Surrogate-model predictions

crystal	functional	remark	result
Cu$_3$Al(100) on FeRh(110)	estimated r2SCAN+rVV10	-	work per unit area to separate the interface into two free surfaces 3.65 J m-2
Fm-3m Pb(110) on R-3 Mo3Te4(11-20)	estimated r2SCAN+rVV10	-	work per unit area to separate the interface into two free surfaces 0.99 J m-2
Fd-3m ScNi2(111) on I-4 Ni3P(110)	estimated r2SCAN+rVV10	-	work per unit area to separate the interface into two free surfaces 3.44 J m-2
GaN(11−20) (wurtzite structure)/Cr(110) interface	estimated r2SCAN+rVV10	this method failed its lab check	reversible work per unit area to separate the interface into two free surfaces 2.93 J m-2
Ta$_2$B(101) on hexagonal MoTe$_2$(0001)	estimated r2SCAN+rVV10	this method failed a lab check: work of separation	work per unit area to separate the interface into two free surfaces 1.43 J m-2
Pm-3m TmIn3(110) on Imma BaAg2(011)	estimated r2SCAN+rVV10	-	work per unit area to separate the interface into two free surfaces 1.38 J m-2
MgSb$_2$O$_6$(100) on Ba$_2$ZnN$_2$(001)	estimated r2SCAN+rVV10	-	work per unit area to separate the interface into two free surfaces 1.21 J m-2
Os(0001) on Si3N4(0001) (α-silicon nitride structure)	estimated r2SCAN+rVV10	this method failed its lab check	reversible work per unit area to separate the interface into two free surfaces 2.19 J m-2
YSi(010) on ThN(100)	estimated r2SCAN+rVV10	-	work per unit area to separate the interface into two free surfaces 1.94 J m-2
NbP(001) on cubic SrZrO$_3$(100)	estimated r2SCAN+rVV10	this method failed a lab check: work of separation	work per unit area to separate the interface into two free surfaces 2.08 J m-2
Hf(0001) on hexagonal CdS(0001)A	estimated r2SCAN+rVV10	this method failed a lab check: work of separation	work per unit area to separate the interface into two free surfaces 2.84 J m-2
YRh$_2$(100) on Y$_2$C(10-14)	estimated r2SCAN+rVV10	-	work per unit area to separate the interface into two free surfaces 2.96 J m-2
I4/mcm Hf2Si(211) on Cmcm BaPd(010)	estimated r2SCAN+rVV10	-	work per unit area to separate the interface into two free surfaces 1.62 J m-2
MoC(10-10) on Sn(100)	estimated r2SCAN+rVV10	-	work per unit area to separate the interface into two free surfaces 1.95 J m-2
I4/mmm Ba2ZrO4(001) on Fm-3m PbTe(100)	estimated r2SCAN+rVV10	-	work per unit area to separate the interface into two free surfaces 0.45 J m-2
FeRh(100) on VIr$_3$(100)	estimated r2SCAN+rVV10	-	work per unit area to separate the interface into two free surfaces 5.32 J m-2
Ni$_3$Ge(100) on ZnWO$_4$(110)	estimated r2SCAN+rVV10	this method failed a lab check: work of separation	work per unit area to separate the interface into two free surfaces 1.75 J m-2
P42/ncm AuI(001) on P-3m1 Ba5Ta4O15(0001)	estimated r2SCAN+rVV10	-	work per unit area to separate the interface into two free surfaces 0.29 J m-2
Y$_2$SiO$_5$(001) (X2 oxyorthosilicate structure)/Hf(0001) interface	estimated r2SCAN+rVV10	this method failed a lab check: a work of adhesion's change between two substrates	reversible work per unit area to separate the interface into two free surfaces 1.8 J m-2
Pm-3m ScPt(110) on P6422 TaSi2(10-11)	estimated r2SCAN+rVV10	-	work per unit area to separate the interface into two free surfaces 3.16 J m-2
Mo$_2$C(010) on MgB$_2$(10-10)	estimated r2SCAN+rVV10	-	work per unit area to separate the interface into two free surfaces 4.57 J m-2
CuInTe$_2$(001) on Na$_4$OI$_2$(001)	estimated r2SCAN+rVV10	-	work per unit area to separate the interface into two free surfaces 0.19 J m-2
FePt(101) on Mo$_3$Si(111)	estimated r2SCAN+rVV10	-	work per unit area to separate the interface into two free surfaces 3.95 J m-2
YbIn(111) on Co$_2$MnSi(111)	estimated r2SCAN+rVV10	-	work per unit area to separate the interface into two free surfaces 3.14 J m-2